Machine-learning estimates, not calculations

Compound & Functional & Remark & Work of separation [J/m²] \\
\hline
Pm-3m TbHg(111) deposited on Fm-3m CaF2(111) & ML-predicted r²SCAN+rVV10 & this method failed a lab check: work of separation & 0.6 \\
Pmn21 WTe2(001) deposited on I-42d ZnSnSb2(101) & ML-predicted r²SCAN+rVV10 & this method failed a lab check: work of separation & 0.3 \\